## tetragonal ordered Ga₂.₅In₀.₅Si(111) surface (space group I4/mcm)
ML-DFT-r2SCAN results
E_surf: 0.51 J m-2

## amorphous Si77Al16Ta7 oxide
ML-DFT-HSE06 results
remark: a learned potential made the glass
predicted band gap (tail states included): 5.42 eV